Approximate values from a learned model for possibly hypothetical materials (not simulated directly).

Calculations on ordered Mg3As1.5P0.5 (11-20) in No. 164 with ML-r2SCAN+rVV10 yield an ionization potential of 4.50 eV.
With ML-r2SCAN+rVV10, we obtain for Cs2ReOCl5 (0 0 1) in No. 107 an ionization potential of 4.96 eV.
With ML-r2SCAN, we obtain for Li2MgSnS4 (0 0 1) in No. 121 an ionization potential of 5.55 eV.
Calculations on MgBeGe2N4 (1 0 2) in No. 121 with ML-r2SCAN yield an ionization potential of 5.34 eV.